Please note that all values here are machine-learned estimates of the indicated method's results, not actual calculations or measurements. Some random noise has been added.

Turning to the nearest-neighbour configuration of the Sb_Al substitutional defect and an interstitial Ti atom in α-Al2O3, the ML-estimated HSE06 neutral complex binding energy amounts to 1.18 eV.
What does ML-estimated HSE06 give for the neutral-interstitial binding energy of the vacancy-dopant cluster Al2V in silicon after capturing a single Sc interstitial? 2.6 eV.
The binding energy (separated minus paired, all defects neutral) obtained with ML-estimated HSE06 for the 1NN complex of H on the O sublattice with substitutional Te on the O site in hafnon, HfSiO4 is 0.1 eV.
For a system consisting of a single C atom replacing As next to the Hf_Al substitutional defect in zinc-blende AlAs, the ML-estimated HSE06 neutral complex binding energy is 2.7 eV.
System: the nearest-neighbour configuration of the Y_Te substitutional defect and In substituting for Te in monolayer MoTe2; functional: ML-estimated HSE06; pair stabilization energy (energy saved by combining two neutral defects into a neutral complex): 0.9 eV.
Using ML-estimated HSE06, we find that the pair stabilization energy (energy saved by combining two neutral defects into a neutral complex) for a single Sc atom replacing Si with Cu occupying one Si site as its nearest neighbour in SiGe, ordered as zinc blende (the real alloy is random) is 0.7 eV.
With ML-estimated HSE06, the neutral complex binding energy for the Ge vacancy paired with vanadium occupying one Ge site at nearest-neighbour distance in SiGe, ordered as zinc blende (the real alloy is random) is 2.3 eV.
Note on Ni(001)/SrF2(111) (fluorite structure) with Cl impurities at 1.3e15 cm⁻² between film and substrate (remark: this method failed a lab check: a work of adhesion's change between two substrates): relaxed film-substrate work of separation with ML-estimated r2SCAN+rVV10 is 0.83 J/m2.
If you need the relaxed separation work for the Nb(110)/HfSi2(111) (C49 structure) interface with 9.6e14 O atoms per square centimetre (remark: not checked against measurements), ML-estimated r2SCAN gives 1.0 J/m².
With exchange and correlation described by ML-estimated HSE06, the total binding energy (energy released on assembling the neutral cluster from isolated neutral defects) for the Bi3InV cluster in Ge (Fd-3m) is about 5.5 eV.
We consider interstitial Zn at an interface site in the K/Si(001) stack (remark: an idealized interface), for which the ML-estimated r2SCAN segregation energy (final minus initial energy as the dopant leaves the semiconductor interior for the best interface site) is -1.50 eV.
The ML-estimated HSE06 value of the binding energy (drop in energy from two distant neutral defects to one neutral pair) for a vacant Al site and a single C interstitial in adjacent positions in the LaAlO3 lattice is about 6.16 eV.
For the binding energy (neutral pair relative to its separate neutral parts, positive if bound) of the Li-on-Ge substitution with a single Sn atom replacing Si as its nearest neighbour in SiGe (F-43m), ML-estimated HSE06 yields about 1.2 eV.
The energy of segregation (dopant at the optimal interface site minus dopant in the semiconductor) for the Mg_Ge substitutional defect at the interface of Ge(110) with an overlayer of LaCu2 (remark: an idealized interface), according to ML-estimated r2SCAN, is -2.0 eV.
